Estimates, from a fitted model

# ML-estimated heat conductivity [W/(m K)]; ML-estimated incompressibility [GPa]; ML-estimated mean atomic volume [Å^3]; ML-estimated Debye temperature θ_D [kelvins]; ML-estimated energy of formation [eV/atom]
RbAl3As6O20 | 4.27 62 13.05 460 -2.0
CaKTaF8 | 1.07 32.3 14.70 260 -3.6
AlS | 11.6 31.9 20.9 320 -1.2
Ag4GeTe3 | 0.338 40.3 26.0 150 -0.11
CsHoBaTe3 | 0.87 23.5 40.3 150 -1.7
Sb4NiGe3 | 18.1 68 24.1 260 -0.10
CeOSbSe1.8S0.2 | 0.67 64 23.1 220 -1.8
GaSiTe3 | 1.06 32.9 29.6 180 -0.30
Ca0.03Eu0.97Al2Ge2 | 7.2 57 22.7 300 -0.54
SrFe2S3 | 2.05 45.7 20.5 270 -1.2
Ge0.7Fe0.3Te | 1.37 39.5 25.0 220 -0.17
SbSCl | 1.24 24.3 25.1 190 -0.62
ordered Sr0.4Ca0.6I2 | 0.89 15.7 42.1 130 -1.9
SmGaO3 | 6.1 185 11.34 510 -3.1
KIn(IO3)4 | 1.07 27.2 16.20 220 -0.73
ScAgSO | 1.77 93 15.52 300 -2.1
ScI3 | 1.24 13.9 38.3 130 -1.4
SrFPbBiSe3 (P4/nmm, #129) | 0.70 44.7 26.2 180 -1.4
AgRbI2 | 0.329 14.6 39.1 110 -1.0
Hf0.05Fe1.95As | 4.64 149 13.08 310 -0.16
Ba0.12Ca0.88SnO3 | 3.49 166 12.56 550 -2.6
Li3Cl6I | 0.71 15.9 23.1 200 -1.3
CuTe2Sb | 3.47 37.7 27.3 190 -0.13
Ti5NaSb3 | 3.88 85 19.60 290 -0.62